Machine-learning estimates, not calculations

monoclinic HfO₂, W_Hf–As_Hf complex / ML-HSE06 / binding energy (energy cost of separating the pair) for As_Hf⁻ + W_Hf⁰ → (As_Hf-W_Hf)⁻ 0.1 eV
cubic SiC (No. 216), interstitial hafnium diffusion, 3C, 2+ charge state / ML-HSE06 / migration barrier 2.07 eV
monoclinic Al₂O₃ (No. 12), diffusion of aluminum-site tantalum via aluminum vacancies, θ-phase, 3- charge state / estimated r2SCAN / migration barrier 2.95 eV
AlN, Li_Al–In_Al complex / ML-estimated HSE06 / binding energy (energy cost of separating the pair) for In_Al⁰ + Li_Al⁻ → (In_Al-Li_Al)⁻ 0.05 eV
Si, Naᵢ–P_Si complex / estimated HSE06 / binding energy (energy cost of separating the pair) for neutral defects 0.07 eV
beta-Si3N4 (P63/m), C on Si's site next to K on Si's site / ML-predicted HSE06 (remark: shallow levels aren't counted) / E(0/−) - E_VBM 1.39 eV
baddeleyite (ZrO₂), Kᵢ–C_O complex / surrogate HSE06 / binding energy (energy cost of separating the pair) for C_O³⁺ + Kᵢ⁺ → (C_O-Kᵢ)⁴⁺ -0.31 eV
GaP, Y_Ga–Ba_Ga complex / ML-estimated HSE06 (remark: shallow levels aren't counted) / E_CBM - E(0/−) 1.69 eV
ZnTe, interstitial chromium diffusion, 2+ charge state / surrogate r2SCAN / migration barrier 0.74 eV
GaN, complex of an interstitial vanadium atom and an interstitial cobalt atom / surrogate HSE06 (remark: shallow levels aren't counted) / E(5+/4+) - E_VBM 0.48 eV
C (Fd-3m), O on C's site next to interstitial Cr / ML-predicted HSE06 / binding energy (energy cost of separating the pair) for O_C⁻ + Crᵢ⁰ → (O_C-Crᵢ)⁻ 5.66 eV
bixbyite In₂O₃, Fᵢ–Ca_In complex / estimated HSE06 (remark: shallow levels aren't counted) / E(−/2−) - E_VBM 1.56 eV
cubic CeO2, B on Ce's site next to Mn on Ce's site / ML-predicted HSE06 / binding energy (energy cost of separating the pair) for B_Ce⁻ + Mn_Ce³⁻ → (B_Ce-Mn_Ce)⁴⁻ 0.28 eV
α-quartz SiO₂ (No. 154), Naᵢ–V_O complex / estimated HSE06 / binding energy (energy cost of separating the pair) for neutral defects 1.35 eV
β-Ga2O3 (C2/m), Na on Ga's site next to interstitial Na / estimated HSE06 (remark: shallow levels aren't counted) / E(0/−) - E_VBM 0.96 eV
hexagonal BeO (No. 186), interstitial arsenic diffusion, wurtzite, neutral charge state / ML-estimated HSE06 / migration barrier 1.21 eV
HfZrO4 (Pc), K on Zr's site next to interstitial Li, an ordered alloy / surrogate HSE06 / binding energy (energy cost of separating the pair) for K_Zr⁻ + Liᵢ⁺ → (K_Zr-Liᵢ)⁰ 0.56 eV
ZnO, interstitial argon diffusion, neutral charge state / estimated r2SCAN / migration barrier 0.75 eV
sinoite (Si₂N₂O), K_Si–Ga_Si complex / surrogate HSE06 (remark: shallow levels aren't counted) / E(0/−) - E_VBM 1.82 eV
monoclinic ZnGaInO₄ (No. 10), Si_Zn–Be_In complex, an ordered alloy / ML-predicted HSE06 / binding energy (energy cost of separating the pair) for Be_In⁻ + Si_Zn²⁺ → (Be_In-Si_Zn)⁺ 0.77 eV